Surrogate-model predictions

Cu2O (Pn-3m), C on O's site next to a vacancy of Cu / ML-HSE06 (remark: shallow levels aren't counted) / (1−/2−) defect level above the top of the valence band 1.82 eV
theta-aluminium oxide, complex formed by an interstitial Cl atom and a substitutional Ca impurity at the Al site / ML-predicted HSE06 (remark: shallow levels aren't counted) / (1−/2−) defect level above the top of the valence band 4.45 eV
monoclinic zirconium oxide, complex formed by a substitutional In impurity at the Zr site and a substitutional Cl impurity at the O site / surrogate HSE06 (remark: shallow levels aren't counted) / (2+/0) defect level above the top of the valence band 0.75 eV
alpha-quartz germanium oxide, complex formed by a substitutional Lu impurity at the Ge site and a substitutional C impurity at the O site / ML-estimated HSE06 (remark: shallow levels aren't counted) / (2+/1+) defect level above the top of the valence band 2.07 eV
cubic indium(III) phosphide (F-43m), complex formed by an interstitial Li atom and a substitutional Na impurity at the In site / ML-HSE06 (remark: shallow levels aren't counted) / (0/1−) defect level above the top of the valence band 0.07 eV
cubic BAs (F-43m), Mg on B's site next to Na on B's site / ML-predicted HSE06 (remark: shallow levels aren't counted) / (0/1−) defect level above the top of the valence band 0.24 eV
α-quartz silicon dioxide, complex formed by a substitutional Nb impurity at the Si site and a substitutional F impurity at the O site / estimated HSE06 (remark: shallow levels aren't counted) / (1−/2−) defect level above the top of the valence band 7.04 eV
bixbyite indium sesquioxide, complex formed by an interstitial Ni atom and a substitutional Mo impurity at the In site / surrogate HSE06 (remark: shallow levels aren't counted) / (3+/2+) defect level above the top of the valence band 1.8 eV